Estimates, from a fitted model

# ML-estimated melting point [K]; ML-estimated room-temperature thermal conductivity [W/(cm K)]; ML-estimated shear modulus [gigapascals]; ML-estimated heat of formation [eV/at.]; ML-estimated bulk modulus B [gigapascals]
Fe6TiCa9BaO18 | 1800, 0.0240, 53, -2.7, 120
MgCa2As2 | 1600, 0.0217, 30.4, -1.2, 47
CaSi2B2Pb3O11 | 1400, 0.0142, 43.0, -2.5, 80
YbCs3I6 | 920, 0.0054, 5.5, -1.7, 11
NiEu4 | 880, 0.0113, 10.8, -0.15, 18
Fe2Pr | 1300, 0.087, 29.7, -0.01, 80
bromine trichloride | 200, 0.0106, 4.41, -0.15, 7.0
sodium erbium tetrafluoride | 1200, 0.0420, 33.6, -4.0, 76
hexagonal Al2Ta (P6/mmm) | 2000, 0.257, 91, -0.26, 150
RuZn | 1600, 0.51, 83, -0.07, 190
In2EuO4 | 1900, 0.0420, 62, -2.4, 150
MgCa2H2I2Cl2 | 850, 0.0161, 14.5, -1.6, 24
Cr2BaClO5 | 1300, 0.0193, 26.0, -2.3, 53
RhAl5 | 1300, 0.184, 63, -0.47, 110
Tm2SrS4 | 2000, 0.0207, 35.9, -2.4, 70
selenium disulphide | 400, 0.0219, 7.3, 0.00, 11
ZrSn3 | 1300, 0.297, 38.8, -0.45, 80
EuBr3 | 880, 0.0114, 11.0, -2.0, 24
NiAg13 | 1100, 1.98, 33.3, 0.05, 110
Al6Ce | 1500, 0.286, 48.0, -0.31, 80
Mn0.72Co0.28 | 1500, 0.148, 82, -0.12, 130
Ti2Ca2Sr2GeO10 | 1900, 0.0168, 72, -3.2, 140
Ni2La5 | 880, 0.0115, 12.2, -0.23, 33
SnBa2Te4 | 1300, 0.0062, 11.0, -1.2, 22